Values estimated by a neural network for possibly hypothetical materials (not simulated directly)

With ML-r2SCAN, we obtain for a (131) slab of SrSb2Te4 (C2/m) a surface formation energy of 0.2 J/m².
With ML-r²SCAN+rVV10 with HSE06 band edges, we obtain for W(110) on ZrO2(110) (polar orthorhombic hafnia structure) a φBn of 1.7 eV.
With an ML model of a dielectric-dependent hybrid + SOC, we obtain for β-AlIn0.25Ga0.75O3/β-Ga2O3 on β-Al0.75Ga1.25O3(001) (remark: this method failed a lab check) a barrier height for holes going from β-AlIn0.25Ga0.75O3 to β-Ga2O3 of -0.1 eV.
Calculations on amorphous Al73Ga15Ge12 oxide with ML-r²SCAN+rVV10 (remark: a learned potential made the glass) yield an elastic modulus of 146 GPa.